Approximate values: calculated results with some random noise added.

The predicted E$_m$ (3D, upper bound) for diffusion of the Zn$_{\mathrm{Ti}}$-V$_{\mathrm{Ti}}$ complex in C54 titanium disilicide, using approximate r2SCAN meta-GGA, is about 3.85 eV.
Approximate r2SCAN meta-GGA puts the E$_m$ (3D, upper bound) for Au diffusing interstitially in zircon-type hafnium silicate (singly positive) at 2.59 eV.
Note on B diffusing interstitially in ordered zinc blende InGaAs$_2$ (singly positive): E$_m$ (3D, upper bound) with approximate r2SCAN meta-GGA is about 1.59 eV.
We consider H diffusing interstitially in bulk 2H-molybdenum disulfide (singly positive), for which the approximate r2SCAN meta-GGA E$_m$ (3D, upper bound) is 1.2 eV.
The diffusion barrier in the (0 1 0) plane (upper limit) that approximate r2SCAN meta-GGA assigns to Hf migration by the interstitial mechanism in ZrO2 (P21/c, monoclinic, charge +2) is 2.70 eV.
The predicted E$_m$ (3D, upper bound) for B diffusing interstitially in α-quartz germanium dioxide (triply positive) (remark: r2SCAN's barrier changed by +0.32 eV from the smaller supercell to the larger, so it may not be converged in the cell's size), using approximate r2SCAN meta-GGA, is about 1.17 eV.
At the approximate r2SCAN meta-GGA level, the E$_m$ (3D, upper bound) for Ta diffusing interstitially in hexagonal lanthanum oxide (net charge +5) is 2.7 eV.
Applied to Pd diffusing interstitially in rutile germanium dioxide (doubly positive), approximate r2SCAN meta-GGA gives the E$_m$ (3D, upper bound) as 1.62 eV.
With the approximate r2SCAN meta-GGA functional, the E$_m$ (3D, upper bound) for F diffusing interstitially in ordered ferroelectric HZO (singly negative) works out to 2.3 eV.
Turning to Cl diffusing interstitially in 4H-silicon carbide (singly negative), the approximate r2SCAN meta-GGA E$_m$ (3D, upper bound) amounts to 1.72 eV.
For diffusion of the Cu$_{\mathrm{Ti}}$-V$_{\mathrm{Ti}}$ complex in hcp titanium, approximate r2SCAN meta-GGA gives the E$_m$ (3D, upper bound) as 1.3 eV.
According to approximate r2SCAN meta-GGA, the E$_m$ (3D, upper bound) for Ca diffusing interstitially in rhombohedral lanthanum aluminate (doubly positive) equals 1.34 eV.
The entry for Li diffusing interstitially in aluminum nitride (singly positive) records the approximate r2SCAN meta-GGA E$_m$ (3D, upper bound) as 1.96 eV.
For diffusion of the Ge$_{\mathrm{Ga}}$-V$_{\mathrm{Ga}}$ complex in β-gallium oxide (doubly negative), we find the approximate r2SCAN meta-GGA diffusion barrier in the (0 0 1) plane (upper limit) to be about 2.94 eV.
Entry for In diffusing interstitially in hexagonal lanthanum oxide (singly positive): approximate r2SCAN meta-GGA E$_m$ (3D, upper bound) = about 2.25 eV.
Checked the approximate r2SCAN meta-GGA E$_m$ (3D, upper bound) for diffusion of the N$_{\mathrm{O}}$-V$_{\mathrm{O}}$ complex in rhombohedral lithium tantalate (singly positive) and got 1.76 eV.
Density functional theory with approximate r2SCAN meta-GGA puts the E$_m$ (3D, upper bound) for diffusion of the Ge$_{\mathrm{Si}}$-V$_{\mathrm{Si}}$ complex in C54 titanium disilicide at about 0.54 eV.
The value we adopt for the approximate r2SCAN meta-GGA E$_m$ (3D, upper bound) of diffusion of the Cu$_{\mathrm{Ti}}$-V$_{\mathrm{Ti}}$ complex in hcp titanium is about 1.23 eV.
